| compound | space group | functional | result |
|---|---|---|---|
| Rb10Tb3Pb2F23 (rubidium terbium lead fluoride) | Pm | ML-DFT (r2SCAN) | ε_inf 2.21 |
| KCo2Cr3S8 (potassium cobalt chromium sulfide) | I-43d | ML-r2SCAN and r2SCAN+rVV10 | ε_inf 11.4 |
| CsBeF3 (cesium beryllium fluoride) | P212121 | ML-DFT (r2SCAN) | ε_inf 1.99 |
| Li2HfMoO6 | R3 | ML-HSE06, on the structure from r2SCAN+U | electronic contribution to the relative permittivity at the HSE06 level 4.66 |
| ordered Ga0.6Al0.4N | Pbcn | ML-DFT (r2SCAN) | r2SCAN electronic dielectric constant 4.87 |
| NbO(PO4) | P41212 | ML-r2SCAN and HSE06 | ε_inf 3.53 |
| LuGaO3 (lutetium gallium oxide) | Pnma | ML-hybrid DFT (HSE06) | ε_inf 3.99 |
| Zr3TiNbV3O18 | P1 | ML-DFT (r2SCAN) | ε_inf 4.82 |
| CdP2Se6 | C2/c | ML-DFT (r2SCAN) | ε_inf 7.35 |
| LiMnO2 | Pmmn | ML-hybrid DFT (HSE06) | ε_inf 4.41 |
| Na2CaMg(VO4)2 | P-3 | ML-DFT (r2SCAN) | ε_inf 3.22 |
| SmP5O14 | Immm | ML-hybrid DFT (HSE06) | ε_inf 2.46 |